According to ML-HSE06, Gd₂SiS₅ in Pbam has an estimated band gap of 1.15 eV.
At the ML-DD-r²SCANH with spin-orbit coupling level, lanthanum(III) oxide (La₂O₃) in P3̄m1 shows an estimated band gap of 6.10 eV.
At the ML-HSEsol level, CuGa17Sb6S36 in Pm shows an estimated band gap of 2.01 eV.
At the ML-HSE06 level, SeIn3As3Te in Pca21 shows an estimated band gap of 0.99 eV.
At the ML-HSE06 level, ZnScInSe4 in P21/m shows an estimated band gap of 1.66 eV.
At the ML-HSEsol level, Ge13AlTe7Se7 in R3 shows an estimated band gap of 0.00 eV.
At the ML-HSE06 level, WIrSe₄ in P3̄m1 shows an estimated band gap of 0.18 eV.
According to ML-G0W0 with spin-orbit coupling, Na₂CuTaSe₄ in C2/m has an estimated band gap of 1.47 eV.
According to ML-HSE06, SrGa₂TeS₃ in Pnma has an estimated band gap of 2.93 eV.
At the ML-HSE06 level, Ca3Sc2Ge3O12 in Ia-3d shows an estimated band gap of 5.51 eV.
At the ML-HSE06 level, KMg₂Br₅ in Pmmm shows an estimated band gap of 4.83 eV.
According to ML-HSE06, TlICl in Cmcm has an estimated band gap of 1.83 eV.
According to ML-HSE06, Ca₇PtSn₁₆O₃₂ in P1 has an estimated band gap of 2.34 eV.
According to ML-HSE06, BaMo₂O₆ in P3₁ has an estimated band gap of 1.52 eV.
According to ML-HSE06, CrMnAlC in P-3m1 has an estimated band gap of 0.00 eV.
At the ML-HSE06 level, Co4SbAs in Cmc21 shows an estimated band gap of 0.00 eV.
According to ML-DD-RSH-CAM with spin-orbit coupling, Pr₂TeSe₂ in I4̄2d (remark: 4f levels left out) has an estimated band gap of 1.49 eV.
According to ML-HSE06, NdMoO4Br in P-1 (remark: 4f levels left out) has an estimated band gap of 2.94 eV.
At the ML-HSEsol level, Lu₃ZrCu₂O₉ in C2/c shows an estimated band gap of 1.58 eV.
At the ML-HSE06 level, BaMg₂N₂ in P3̄m1 shows an estimated band gap of 2.00 eV.
At the ML-HSE06 level, ZnAl4Sb4Te in R3m shows an estimated band gap of 1.74 eV.
According to ML-HSE06, AlTe₄ in P4/mcc has an estimated band gap of 0.00 eV.
At the ML-HSE06 level, Ba₃BeO₃(O₂) in Pmma shows an estimated band gap of 3.74 eV.
At the ML-HSE06 level, GdSbO₄ in P2₁/c shows an estimated band gap of 4.48 eV.
At the ML-HSE06 level, Nd₁₆Mo₇O₄₄(SO₄) in Cm (remark: 4f levels left out) shows an estimated band gap of 4.77 eV.
At the ML-HSE06 level, Cs₃TiNbH₂Br₈Cl₆ in Cm shows an estimated band gap of 2.59 eV.
According to ML-HSE06, Ba₆RhN₂ in C2/m has an estimated band gap of 0.00 eV.
According to ML-HSE06, Cs₃MnBr₅ in I4/mcm has an estimated band gap of 4.93 eV.
At the ML-DD-r²SCANH with spin-orbit coupling level, Rb2Ga2Sn2As6O21 in P21 shows an estimated band gap of 6.02 eV.
At the ML-HSE06 level, SnPIrBr₇ in Pnma shows an estimated band gap of 1.96 eV.
According to ML-DD-r²SCANH with spin-orbit coupling, Au₃₁InS₁₆ in R3m has an estimated band gap of 2.50 eV.
According to ML-HSE06+D3, CuMg₂GaSe₄ in I4̄2m has an estimated band gap of 2.27 eV.